Machine-learning estimates, not calculations

gallium mononitride (GaN), interstitial O adjacent to interstitial O by ML-HSE06 -> E$_{bind}$ (positive means attraction) for $\mathrm{O_{i}}$[+] + $\mathrm{O_{i}}$[+] -> ($\mathrm{O_{i}}$-$\mathrm{O_{i}}$)[2+] 0.87 eV